Estimates for ideal, clean interfaces

| Compound | Method | Remark | Work of separation [J/m²] |
|---|---|---|---|
| Pm-3m RbGeI3(100) on Pa-3 PtP2(100) | surrogate r2SCAN+rVV10 | - | 0.51 |
| Sr4As2O (101) covered by TaB (010) | surrogate r2SCAN+rVV10 | this method failed a lab check: work of separation | 1.57 |
| InP (111)A covered by GaAs (111)A | surrogate r2SCAN+rVV10 | - | 1.67 |
| Ca2Sn (001) covered by KDyS2 (10-11) | surrogate r2SCAN+rVV10 | - | 0.92 |
| Sr (001) coating on Si3N4 (10−10) (β-silicon nitride type) | surrogate r2SCAN+rVV10 | this method failed its lab check | 1.38 |
| Fm-3m ZrC(100) on Cmcm Pd3S(001) | surrogate r2SCAN+rVV10 | - | 2.47 |
| B2O3 (01-11) covered by CdAs2 (110) | surrogate r2SCAN+rVV10 | - | 0.35 |
| C2/m BaBiO3(111) on Fm-3m NaBr(100) | surrogate r2SCAN+rVV10 | - | 0.46 |
| Ca3SiO (100) covered by α-W (110) | surrogate r2SCAN+rVV10 | this method failed a lab check: work of separation | 1.31 |
| VB2 (10-12) covered by NbGa3 (001) | surrogate r2SCAN+rVV10 | - | 3.59 |
| GaAs (111)B covered by CoAl (110) | surrogate r2SCAN+rVV10 | this method failed a lab check: work of separation | 2 |
| TlI (001) covered by Bi2Te2S (0001) | surrogate r2SCAN+rVV10 | - | 0.26 |